A fitted model's guesses for materials that may not exist (not simulated directly):

With ML-DFT-r2SCAN, we obtain for Ce25Te48 (P-31m) a modulus of elasticity in shear of 19 GPa.

With ML-DFT-r2SCAN, we obtain for the (001) face of tetragonal Zn2GeAs (I41/amd) a surface energy σ of 0.5 J m-2.

Calculations on the interface between crystalline Zr3MoN4 and amorphous HfO2 with ML-DFT-r2SCAN (remark: a learned potential made the glass; this method failed a lab check) yield a gate electrode EWF of 3.5 eV.

With ML-r²SCAN with HSE06 band edges, we obtain for an aluminum atom occupying a titanium lattice site in orthorhombic TiS2 (titanium disulfide) (Pbcn) (remark: further charges may be stable) a (0/-) acceptor level above the valence band of 0.0 eV.

Calculations on monoclinic Tl6V6As4O27 (Cc) with ML-DFT-r2SCAN yield a hole eff. mass of 19 m0.

With ML-DFT-HSE06, we obtain for W on Sb's site in Mg2ScSn5SbO14 (Cm) (remark: further charges may be stable) a (0/-) acceptor level above the valence band of 2.6 eV.

With ML-r²SCAN+rVV10, we obtain for triclinic La3Bi2AsS6 (P1) an electron effective mass m* of 0.5 m0.

Calculations on a fcc Ni(111) contact to tetragonal SnO2(101) with ML-r²SCAN+rVV10 with HSE06 band edges (remark: this method failed a lab check) yield an electron Schottky barrier of 0.1 eV.

With ML-r²SCAN+rVV10, we obtain for amorphous Sb39As32S29 (remark: a learned potential made the glass) a Young's modulus (Y) of 26 GPa.

With ML-r²SCAN+rVV10, we obtain for non-crystalline Zr0.95Bi0.05O1.98 (remark: a learned potential made the glass) a Young's modulus (Y) of 136 GPa.

Calculations on non-crystalline Zr0.39Ti0.38Hf0.16Y0.07O1.96 with ML-r²SCAN+rVV10 (remark: a learned potential made the glass) yield a formation energy of -3.6 eV/atom.

With ML-r²SCAN with hybrid band edges, we obtain for amorphous Nb0.6Ga0.4O2.1 on InAs (remark: a learned potential made the glass; this method failed a lab check) a CBO (Nb0.6Ga0.4O2.1 − InAs) of 2.3 eV.